# Surrogate-model predictions for possibly hypothetical materials (not first-principles results)

Calculations on Ga3O15Pb3Sc2Y3 (Ia-3d) with ML-HSE06 hybrid DFT yield an estimated band gap with spin-orbit coupling of 3.58 eV. With ML-HSE06 hybrid DFT, we obtain for Ga2HfO5 (C2/m) an estimated band gap with spin-orbit coupling of 4.98 eV. Calculations on CoIrTc6 (P4/m) with ML-r2SCAN meta-GGA yield an estimated band gap with spin-orbit coupling of 0.00 eV. With ML-r2SCAN meta-GGA, we obtain for Al8La (I4/mmm) an estimated band gap with spin-orbit coupling of 0.00 eV. With ML-r2SCAN meta-GGA, we obtain for Ga5Pd2Si (Pbam) an estimated band gap with spin-orbit coupling of 0.00 eV. Calculations on Sb3Y5 (Pnma) with ML-r2SCAN+rVV10 yield an estimated band gap with spin-orbit coupling of 0.00 eV. With ML-r2SCAN meta-GGA, we obtain for Fe3Ir3Zn2 (Immm) an estimated band gap with spin-orbit coupling of 0.00 eV. With ML-GW (G₀W₀@r2SCAN), we obtain for InCl2 (R3m) an estimated band gap with spin-orbit coupling of 4.30 eV. With ML-r2SCAN+rVV10, we obtain for Sn2In2Te4S (P-3m1) an estimated band gap with spin-orbit coupling of 0.13 eV. With ML-HSE06 hybrid DFT, we obtain for Cd2IrSe4 (I-4) an estimated band gap with spin-orbit coupling of 0.35 eV. With ML-HSE06 hybrid DFT, we obtain for lithium yttrium borohydride (LiY(BH4)4) (Cmcm) an estimated band gap with spin-orbit coupling of 6.92 eV. With ML-r2SCAN meta-GGA, we obtain for CuNi2P2 (Cmcm) an estimated band gap with spin-orbit coupling of 0.00 eV. With ML-r2SCAN+rVV10, we obtain for CeF6Pd (P4/mnc) an estimated band gap with spin-orbit coupling of 1.04 eV. Calculations on Au14Cu28Mn7RuTh2 (P1) with ML-r2SCAN meta-GGA yield an estimated band gap with spin-orbit coupling of 0.00 eV. With ML-r2SCAN meta-GGA, we obtain for GaNi4Zn3 (P31m) an estimated band gap with spin-orbit coupling of 0.00 eV. With ML-GW (G₀W₀@r2SCAN), we obtain for MgCd3Se4 (I-42m) an estimated band gap with spin-orbit coupling of 2.36 eV.